Estimates from a network trained on simulations for known or invented materials (not simulated directly).

We ran ML-r2SCAN with HSE06 band edges on C on Te's site in Pu2ScSn2BiTe9 (C2/c) (remark: further charges may be stable) and found that its transition level above valence band (0/-1) is 0.2 eV.
We ran ML-HSE06 on a Be substitutional on B (Be_B) in tetragonal LiCBO4 (No. 82) (remark: further charges may be stable) and found that its transition level above valence band (0/-1) is 1.3 eV.